Neither calculated nor measured, every value below is a machine-learned model's estimate of what the named method would find. Some random noise has been added.

Q: What is the ML-predicted HSE Eb (neutral pair from neutral constituents, isolated defects minus complex) for an As_Ge-Cl_Ge pair in diamond-cubic Ge (Fd3̄m, #227)? A: 1.5 eV.
Note that the ML-predicted HSE binding energy (positive if bound) for neutral defects for Cr<sub>Si</sub>-Mn<sub>Ge</sub> in zinc-blende GeSi (ordered alloy) is about 2.0 eV.
The ML-predicted HSE prediction for the binding energy (positive if they attract) (between neutral defects) of substitutional lithium adjacent to substitutional vanadium in Ge is 2.1 eV.
At the ML-predicted HSE level, the E_bind for neutral pair from neutral constituents (positive means attraction) for Pd on Si's site next to interstitial Ru in diamond cubic Si (Fd-3m) is 1.9 eV.
When N at an interstitial site next to a substitutional W impurity at the Si site (N(i)–W(Si)) in zinc-blende SiGe (F-43m, #216, ordered alloy phase) is treated with ML-predicted HSE, the pairing energy (energy cost of separating the pair) for neutral defects is 2.3 eV.
ML-predicted HSE E_bind for neutral defects (positive means attraction) for the Re-Y pair (Re_Ge–Y_Si) in zinc-blende SiGe (ordered alloy structure): 1.9 eV.
When a cluster of two Sb and one P substituted next to a vacancy in diamond-cubic Ge (Fd-3m) is treated with ML-predicted HSE, the overall cluster binding energy (all species neutral, positive when more stable than the fully separated parts) is 4.2 eV.
Property: binding energy (positive if they attract) (between neutral defects); system: a Ge–Co defect pair (Ge_Si–Co_i) in silicon-I; ML-predicted HSE value: -0.1 eV.
Modelling Cl on Ge's site next to interstitial Mn in diamond-cubic Ge (Fd-3m) with ML-predicted HSE, one finds that the association energy for neutral pair from neutral constituents (positive if bound) is about 2.2 eV.
This section concerns Cl on a lattice site complexed with Zr on a lattice site in Si-I, whose binding energy (positive if they attract) (between neutral defects) in ML-predicted HSE is about 2.7 eV.
Within the ML-predicted HSE approximation, the complex binding energy (neutral defects, positive = bound) for the arsenic-antimony pair (AsSi–SbGe) in zinc blende Si0.5Ge0.5 (chemically ordered alloy) takes the value about 0.5 eV.
